These calculated values have been blurred a little, so none is exact

Task: estimate the approximate HSE06 hybrid DFT result for an Al substitutional on Hf next to an Al substitutional on Hf in monoclinic HfO2.
Answer: binding energy Eb (Al_Hf^- + Al_Hf^- → (Al_Hf-Al_Hf)^2-, energy cost of separating the pair) 0.26 eV

Q: What does approximate r2SCAN meta-GGA give for migration of the He interstitial in rhombohedral AlLaO3 (q = 0)?
A: The E_mig for 3D diffusion is 1.09 eV.

Task: estimate the approximate HSE06 hybrid DFT result for a substitutional C dopant next to a substitutional In dopant in Si-I.
Answer: acceptor ionization energy (0/−) 0.24 eV

Q: What does approximate HSE06 hybrid DFT give for the C–vacancy pair moving on the O sublattice in anatase TiO2 (q = 0)?
A: The Em along [0 1 0] is 2.07 eV.